Machine-learning estimates, not calculations

MgB2 (0001)/Cu3Au (111) was studied in ML-r2SCAN+rVV10, where its work of separation equals 3.51 J/m2.

Within ML-r2SCAN+rVV10, I-42d ZnGeAs2(101) on F-43m LiAlSi(110) is found to have a work of separation of 1.02 J/m2.

Within ML-r2SCAN+rVV10, Cd(0001) on Al2O3(0001) (corundum structure) (remark: this method failed a lab check: a work of adhesion's change between two substrates) is found to have a work of separation of 0.63 J/m2.

Within ML-r2SCAN+rVV10, NbIr (110)/NiAl (110) is found to have a work of separation of 4.36 J/m2.

CoPt (100)/Mo2B (001) was studied in ML-r2SCAN+rVV10, where its work of separation equals 4.99 J/m2.

Ag (110)/RuAl (111) was studied in ML-r2SCAN+rVV10, where its work of separation equals 2.86 J/m2.

Within ML-r2SCAN+rVV10, PtAl (111)/CdCl2 (0001) (remark: this method failed a lab check: work of separation) is found to have a work of separation of 0.41 J/m2.

MgSiN2 (010)/Sr2Si (100) was studied in ML-r2SCAN+rVV10, where its work of separation equals 1.19 J/m2.